Machine-learning estimates, not calculations

Q: What does ML-estimated HSE06 give for the Ge_Si-O_C pair in 3C-SiC (remark: shallow levels aren't counted)?
A: The +1/0 charge-state transition energy above the VBM is 2.15 eV.